Machine-learning estimates, not calculations

Mg3Sb2(01-11) covered by δ-NbN(100) | surrogate r2SCAN+rVV10 (remark: this method failed a lab check: work of separation) | interfacial work of separation 0.8 J/m2
Im-3m Fe(110) on P42/mnm RuO2(100) | surrogate r2SCAN+rVV10 | interfacial work of separation 3.8 J/m2
Pm-3m ThRh3(100) on P4/mmm CuAu(001) | surrogate r2SCAN+rVV10 | interfacial work of separation 4.9 J/m2
Fddd TiGe2(111) on Fm-3m ScAs(100) | surrogate r2SCAN+rVV10 | interfacial work of separation 0.9 J/m2
La(001) in contact with fluorite-structured CaF2(110) | surrogate r2SCAN+rVV10 (remark: this method failed a lab check: a work of adhesion's change between two substrates) | interfacial work of separation 0.6 J/m2
P3121 IrGe4(0001) on P-3m1 Hf2N2S(0001) | surrogate r2SCAN+rVV10 (remark: this method failed a lab check: work of separation) | interfacial work of separation 1.7 J/m2
Cu3Ge(100) covered by Bi(0001) | surrogate r2SCAN+rVV10 | interfacial work of separation 0.9 J/m2
P41212 Ti5Si4(100) on R-3m RbDyS2(0001) | surrogate r2SCAN+rVV10 (remark: this method failed a lab check: work of separation) | interfacial work of separation 0.4 J/m2
NdS2(010) covered by InGaAs2(001) [zincblende (100)] | surrogate r2SCAN+rVV10 | interfacial work of separation 1 J/m2
LaCuO2(01-12) covered by Ni3P(100) | surrogate r2SCAN+rVV10 (remark: this method failed a lab check: work of separation) | interfacial work of separation 1.3 J/m2
CuTe(001) covered by Cs(100) | surrogate r2SCAN+rVV10 | interfacial work of separation 0.9 J/m2
TiGe2(111) covered by TaRu(111) | surrogate r2SCAN+rVV10 | interfacial work of separation 3.9 J/m2